non-crystalline B–Al–Mg–Sr–O (17.4 at.% B, 12.7 at.% Al, 11 at.% Mg, 1.3 at.% Sr and 57.5 at.% O); ML-r2SCAN+rVV10 (remark: a learned potential made the glass); formation energy E_f -2.90 eV per atom
non-crystalline Y–Zr–Hf–Ti–O (13.5 at.% Y, 10.7 at.% Zr, 8.5 at.% Hf, 2.8 at.% Ti and 64.4 at.% O); ML-r2SCAN+rVV10 (remark: a learned potential made the glass); formation energy E_f -3.75 eV per atom
non-crystalline Ta–Ge–Ti–Nb–O (21.8 at.% Ta, 5 at.% Ge, 1.2 at.% Ti, 1.5 at.% Nb and 70.5 at.% O); ML-r2SCAN+rVV10 (remark: a learned potential made the glass); formation energy E_f -2.83 eV per atom
non-crystalline Si–Al–O–N (20.9 at.% Si, 20.9 at.% Al, 28.5 at.% O and 29.7 at.% N); ML-r2SCAN+rVV10 (remark: a learned potential made the glass); formation energy E_f -2.06 eV per atom
non-crystalline Hf–Ba–Ti–La–O–N (25.9 at.% Hf, 10.3 at.% Ba, 3.3 at.% Ti, 1.6 at.% La, 34.1 at.% O and 24.7 at.% N); ML-r2SCAN+rVV10 (remark: a learned potential made the glass); formation energy E_f -2.72 eV per atom
amorphous Si69Sr16Co15 oxide; ML-r2SCAN+rVV10 (remark: a learned potential made the glass); formation energy E_f -2.93 eV per atom
non-crystalline Zn–Ga–Si–O (29.3 at.% Zn, 8 at.% Ga, 7.1 at.% Si and 55.6 at.% O); ML-r2SCAN+rVV10 (remark: a learned potential made the glass); formation energy E_f -1.95 eV per atom
non-crystalline Al–Si–Hf–O–N (36.2 at.% Al, 4.58 at.% Si, 0.83 at.% Hf, 44.96 at.% O and 13.43 at.% N); ML-r2SCAN+rVV10 (remark: a learned potential made the glass); formation energy E_f -2.73 eV per atom
non-crystalline Ge–Zr–Ca–Si–O (21.5 at.% Ge, 7.3 at.% Zr, 3.8 at.% Ca, 2.1 at.% Si and 65.4 at.% O); ML-r2SCAN+rVV10 (remark: a learned potential made the glass); formation energy E_f -2.35 eV per atom
non-crystalline GeAsSe (atomic ratio Ge:As:Se = 26:14:60); ML-r2SCAN+rVV10 (remark: a learned potential made the glass); formation energy E_f -0.14 eV per atom
non-crystalline GeTeSe (atomic ratio Ge:Te:Se = 5:13:82); ML-r2SCAN+rVV10 (remark: a learned potential made the glass); formation energy E_f 0.06 eV per atom
amorphous Fe76Si11Ti13; ML-r2SCAN meta-GGA (remark: a learned potential made the glass); formation energy E_f -0.05 eV per atom
non-crystalline Al–Hf–Ta–Si–O (12.8 at.% Al, 12.4 at.% Hf, 5.5 at.% Ta, 3.8 at.% Si and 65.5 at.% O); ML-r2SCAN+rVV10 (remark: a learned potential made the glass); formation energy E_f -3.33 eV per atom
non-crystalline Sn–Zn–Ga–O (28.2 at.% Sn, 4.2 at.% Zn, 2.8 at.% Ga and 64.8 at.% O); ML-r2SCAN+rVV10 (remark: a learned potential made the glass); formation energy E_f -1.74 eV per atom
amorphous Ti40Al35Hf17Y8 oxide; ML-r2SCAN+rVV10 (remark: a learned potential made the glass); formation energy E_f -3.41 eV per atom
non-crystalline InLaGe (atomic ratio In:La:Ge = 29:24:47); ML-r2SCAN+rVV10 (remark: a learned potential made the glass); formation energy E_f -0.36 eV per atom
a-TaNiLa (atomic ratio Ta:Ni:La = 61:27:12); ML-r2SCAN meta-GGA (remark: a learned potential made the glass); formation energy E_f 0.07 eV per atom
non-crystalline SiC0.205N0.077 (2.483 g/cc); ML-r2SCAN+rVV10 (remark: a learned potential made the glass); formation energy E_f 0.16 eV per atom
non-crystalline SnAsSbTe (atomic ratio Sn:As:Sb:Te = 10:15:51:24); ML-r2SCAN+rVV10 (remark: a learned potential made the glass); formation energy E_f 0.05 eV per atom
non-crystalline Ta–Al–W–O (25.3 at.% Ta, 2.3 at.% Al, 1.5 at.% W and 71 at.% O); ML-r2SCAN+rVV10 (remark: a learned potential made the glass); formation energy E_f -2.99 eV per atom
non-crystalline Ga–Zn–In–O (17.1 at.% Ga, 13.7 at.% Zn, 12 at.% In and 57.3 at.% O); ML-r2SCAN+rVV10 (remark: a learned potential made the glass); formation energy E_f -1.81 eV per atom
non-crystalline Si–P–Al–O–N (29.5 at.% Si, 5.2 at.% P, 5.2 at.% Al, 21.1 at.% O and 39.1 at.% N); ML-r2SCAN+rVV10 (remark: a learned potential made the glass); formation energy E_f -1.63 eV per atom
non-crystalline Al–Zr–Si–Hf–O (12.4 at.% Al, 9.9 at.% Zr, 7.1 at.% Si, 6 at.% Hf and 64.6 at.% O); ML-r2SCAN+rVV10 (remark: a learned potential made the glass); formation energy E_f -3.37 eV per atom
non-crystalline Mg–Al–Ti–O (31.1 at.% Mg, 8.1 at.% Al, 5.9 at.% Ti and 55 at.% O); ML-r2SCAN+rVV10 (remark: a learned potential made the glass); formation energy E_f -3.04 eV per atom
non-crystalline In–Zn–P–O (29.4 at.% In, 9 at.% Zn, 2.4 at.% P and 59.2 at.% O); ML-r2SCAN+rVV10 (remark: a learned potential made the glass); formation energy E_f -1.82 eV per atom
amorphous hafnium (2.406 g/cc); ML-r2SCAN+rVV10 (remark: a learned potential made the glass); formation energy E_f 0.21 eV per atom
amorphous As63Al23Ga10Zn4 oxide; ML-r2SCAN+rVV10 (remark: a learned potential made the glass); formation energy E_f -1.95 eV per atom
non-crystalline Si–P–O (21.2 at.% Si, 10.4 at.% P and 68.4 at.% O); ML-r2SCAN+rVV10 (remark: a learned potential made the glass); formation energy E_f -2.71 eV per atom
non-crystalline SbPSe (atomic ratio Sb:P:Se = 7:6:87); ML-r2SCAN+rVV10 (remark: a learned potential made the glass); formation energy E_f 0.05 eV per atom
a-CoHfB (atomic ratio Co:Hf:B = 72:6:22); ML-r2SCAN meta-GGA (remark: a learned potential made the glass); formation energy E_f -0.04 eV per atom
non-crystalline Si–P–Hf–O (24.3 at.% Si, 5.8 at.% P, 2.3 at.% Hf and 67.6 at.% O); ML-r2SCAN+rVV10 (remark: a learned potential made the glass); formation energy E_f -2.88 eV per atom
amorphous P20Ge7Se73; ML-r2SCAN+rVV10 (remark: a learned potential made the glass); formation energy E_f -0.02 eV per atom